Machine-learning estimates, not calculations

At the ML-estimated HSE06 level, a Na–O defect pair (Na_Ga–O_i) in monoclinic Ga2O3 shows a binding energy (> 0 is attractive) for n-type limit, E_F = E_c of -0.67 eV.
According to ML-estimated HSE06, Ag on Hf's site next to Sc on Hf's site in monoclinic HfO2 in P21/c has a binding energy (> 0 is attractive) for Ag_Hf′ + Sc_Hf′ -> (Ag_Hf-Sc_Hf)′′ of 0.13 eV.
At the estimated HSE06 level, a Lu–Cu defect pair (Lu_W–Cu_i) in 2H-WSe2 shows a binding energy (> 0 is attractive) for n-type limit, E_F = E_c of 0.8 eV.
At the estimated HSE06 level, a C–In defect pair (C_O–In_Zn) in wurtzite ZnO in P63mc, No. 186 shows a binding energy (> 0 is attractive) for C_O′ + In_Zn• -> (C_O-In_Zn)× of 0.97 eV.